Properties predicted by machine learning (not first-principles results):

| Formula | Symmetry | Case | Functional | Remark | Result |
|---|---|---|---|---|---|
| Pd (001)/polar orthorhombic hafnia-structured HfO₂ (100) interface | - | - | ML-r2SCAN+rVV10 with HSE06 band edges | - | electron Schottky barrier 2.5 eV |
| HfCu₂Si | Fm-3m | - | ML-r2SCAN meta-GGA | - | electron-phonon resistivity at 300 K 27 μΩ-cm |
| ordered Hf₀.₈₇₅Ti₀.₁₂₅O₂ | P1 | Sm incorporated on the Hf sublattice, in the growth limit that most favours this defect | ML-r2SCAN with HSE06 band edges | further charges may be stable | defect formation energy E^f for a mid-gap Fermi level 0.9 eV |
| Ba5Si3O12H | Cmme | - | ML-HSE06 hybrid DFT | - | predicted electronic band gap 2.1 eV |
| Ni(111) on PbO(001) (litharge structure) | - | - | ML-r2SCAN+rVV10 with HSE06 band edges | - | electron Schottky barrier 0.7 eV |
| film of MoO₃ (100) [Pnma] on SiO₂ (001) [P4₁2₁2] | - | - | ML-r2SCAN+rVV10 with HSE06 band edges | - | valence band lineup (MoO₃ measured from SiO₂) -0.1 eV |
| C₁₄H₁₄B₂CuN₂O₈S₄ | P-1 | - | ML-r2SCAN+rVV10 | - | elastic shear modulus 8 GPa |
| RhMg₁₃ | C2/m | paired Mg-on-Rh and Rh-on-Mg antisites, charge: 0 | ML-r2SCAN meta-GGA | - | total energy change on exchanging the positions of two nearby atoms 1.1 eV |
| Tl₂₄Te₃SeS₈ (100) | P2/m | - | ML-r2SCAN+rVV10 | - | valence band maximum below the vacuum level 4.1 eV |
| ordered Ba₀.₈Ca₀.₂Te | R-3m | - | ML-r2SCAN+rVV10 | - | CBM effective mass 0.4 m₀ |
| Fd-3m LaNi2(110) on I4/m Ba2CaWO6(112) | - | - | ML-r2SCAN+rVV10 | this method failed a lab check | work of separation per unit area 1.9 J/m² |
| K(110) on ZrO2(101) (tetragonal zirconia structure) | - | - | ML-r2SCAN+rVV10 | this method failed a lab check | interface separation energy 0.4 J/m² |
| Sn₂Ti₃Se₈ | C2/m | Se vacancy, in the growth limit that most favours this defect | ML-r2SCAN+rVV10 with HSE06 band edges | further charges may be stable | defect formation energy E^f for a mid-gap Fermi level 0.9 eV |
| Nb | Im-3m | dilute As solute | ML-r2SCAN meta-GGA | - | ΔH_sol (elemental solute reference) -1.2 eV |
| Sn₃GaY₂ | Amm2 | - | ML-r2SCAN+rVV10 | - | E_form -0.7 eV atom⁻¹ |
| In0.9375Al0.0625P/In0.625Ga0.375As on Al0.875Ga0.125As(001) | - | - | ML-HSE06 with spin–orbit coupling | this method failed a lab check | conduction band lineup (In₀.₆₂₅Ga₀.₃₇₅As measured from In₀.₉₃₇₅Al₀.₀₆₂₅P) -0.4 eV |
| CoRhBi | P63/mmc | - | ML-r2SCAN+rVV10 | - | E_form 0.2 eV atom⁻¹ |
| ScBiS₃ (10-1) | P2₁/m | - | an ML model of the study of adsorption in HSE06 (starting from r2SCAN's structures) | - | hybrid-DFT (HSE06) adsorption energy for *H 0.7 eV |
| AlNb₃N₂ | P6₃/mmc | - | ML-DFT-LDA | - | E_form -1.1 eV atom⁻¹ |
| Ge₁₂H₉Cl₃INO | P-1 | - | ML-HSE06 hybrid DFT | - | predicted electronic band gap 2.1 eV |
| Pt (001)/C-terminated Ti₃AlC (111) interface | - | - | ML-r2SCAN+rVV10 | this method failed a lab check | interface separation energy 5.5 J/m² |
| V₈Se₁₅ | P-1 | - | ML-r2SCAN meta-GGA | - | predicted electronic band gap 0.0 eV |
| a-SiO₂/(Y,Ge)Ox/a-HfO₂ (Y:Ge = 75:25 in the interlayer) | - | - | ML-r2SCAN meta-GGA | a learned potential made the glass; this method failed a lab check; the HfO2 is largely crystalline | Vt shift -0.31 V |
| Al₂Cu₂Y | I4/mmm | - | ML-r2SCAN meta-GGA | - | electron-phonon resistivity at 300 K 11 μΩ-cm |